Machine-learning estimates, not calculations

formula; space group; case; functional; remark; result
monoclinic zirconium oxide; P2_1/c, no. 14; interstitial carbon paired with interstitial hydrogen; estimated HSE06; shallow levels aren't counted; (+3/+1) thermodynamic transition level above the valence band edge 2.62 eV
4H-silicon carbide; P6_3mc, no. 186; fluorine substituting for carbon paired with oxygen substituting for carbon; ML-estimated HSE06; shallow levels aren't counted; (+2/+1) thermodynamic transition level above the valence band edge 1.56 eV
baddeleyite-type hafnium dioxide; -; indium substituting for hafnium paired with interstitial chromium; ML-estimated HSE06; shallow levels aren't counted; (+3/+2) thermodynamic transition level above the valence band edge 1.36 eV
gallium(III) nitride; -; nitrogen on the gallium site paired with phosphorus substituting for nitrogen; surrogate HSE06; shallow levels aren't counted; (+2/+1) thermodynamic transition level above the valence band edge 0.83 eV